According to ML-r2SCAN with HSE06 band edges, the O self-interstitial (O_i) in magnesium dititanate (Cmcm) (remark: further charges may be stable) has a transition level above valence band (0/-1) of 2.73 eV.
At the ML-DFT-HSE06 level, interstitial H (H_i) in YWN3 (C2/c) (remark: further charges may be stable) shows a transition level above valence band (0/-1) of 3.01 eV.